crystal  space group  theory  result
Ba1 O6 Ta2  Pbam  ML-HSE06 hybrid DFT  ε<sub>inf</sub> 4.23
Li2 Na2 O8 S1 Se1  Cmcm  ML-HSE06, on the structure from r2SCAN  ion-clamped dielectric constant from the HSE06 hybrid functional 2.34
Nb1 O5 Ta1  I2<sub>1</sub>2<sub>1</sub>2<sub>1</sub>  ML-r2SCAN and HSE06  ε<sub>inf</sub> 4.57
Li3 Ta1 Te4  I-42m  ML-HSE06 hybrid DFT  ε<sub>inf</sub> 5.13
K2LiCo(CN)6  Fm-3m  ML-HSE06 hybrid DFT  ε<sub>inf</sub> 2.33
Hg5Al2S8  I-4m2  ML-r2SCAN meta-GGA  optical dielectric constant calculated with r2SCAN 6.85
Ba2HfZrN4  P4/nmm  ML-r2SCAN meta-GGA  ε<sub>inf</sub> 6.72
CaGd2Lu4Hg2S12  Pnma  ML-r2SCAN meta-GGA  optical dielectric constant calculated with r2SCAN 6.56